Task: estimate the ML-r²SCAN+rVV10 result for Ga2Sb2C4N2H16Se7 (C2/c, no. 15).
Answer: hole mass 4.2 m_e

Q: What does ML-r²SCAN+rVV10 give for the (010) facet of C3Br2Cl6O6 (P21212, no. 18)?
A: The ionization energy is 7.21 eV.

Task: estimate the ML-r²SCAN+rVV10 with HSE06 band edges result for Fm-3m CoSi2(110) on R-3m SrCN2(01-12) (remark: this method failed a lab check).
Answer: electron barrier 1.85 eV

Q: What does ML-r²SCAN give for Pt2CuGa (Pmmn, no. 59)?
A: The plasma frequency is 6.64 eV.

Task: estimate the ML-HSE06 with spin–orbit coupling result for the junction between In0.9375Ga0.0625As and Ge0.90625Sn0.09375 on a (110) GaAs substrate (remark: this method failed a lab check).
Answer: electron barrier from the first layer into the second 0.35 eV

Task: estimate the ML-r²SCAN result for the (100) facet of Sc2FeInC (P4/mmm, no. 123).
Answer: work function 3.46 eV

Task: estimate the ML model of the study of adsorption in HSE06+D4 (starting from r²SCAN's structures) result for the (10-11) surface of BaSr2Ag6 (P6/mmm).
Answer: adsorption energy of O by HSE06+D4 -0.57 eV

Task: estimate the ML-r²SCAN result for amorphous Hf44La37Nb19 (remark: a learned potential made the glass).
Answer: density 9.38 g/cm³

Q: What does ML-r²SCAN give for CoCr3Te6 (Pbcm)?
A: The formation energy is -0.34 eV/atom.

Q: What does ML-RPBE give for the (001) facet of ZrCu6Si2 (P4/mmm, no. 123)?
A: The adsorption energy of CO by RPBE is -0.92 eV.

Q: What does ML-HSE06 with spin–orbit coupling give for ZnO/In0.0625Ga0.9375N on ZnO(0001) (remark: this method failed a lab check)?
A: The hole barrier from the first layer into the second is 0.00 eV.

Task: estimate the ML-r²SCAN result for the (103) facet of K2Sc2As2O (I4/mmm, no. 139) (from the bulk band edges).
Answer: ionization energy 2.79 eV